# Output of a DFT surrogate for real and hypothetical materials

[ML-r2SCAN+rVV10] Cs2AgLuBr6 (Fm-3m): effective mass of electrons = 0.32 m_e
[ML-r²SCAN] Tl(SeO4)F (C2/c): effective mass of electrons = 0.47 m_e